Q: What does ML-r2SCAN+rVV10 with HSE06 band edges give for a KCl (100)/RbLuS2 (10-11) heterostructure?
A: The VBO (KCl relative to RbLuS2) is -2.1 eV.

Task: estimate the ML-HSE06 + SOC result for the Ga0.5In0.5As/In0.25Ga0.75As0.75Sb0.25 heterojunction, coherently strained to (110)-oriented GaAs (remark: this method failed a lab check).
Answer: CBO (In0.25Ga0.75As0.75Sb0.25 relative to In0.5Ga0.5As) 0.2 eV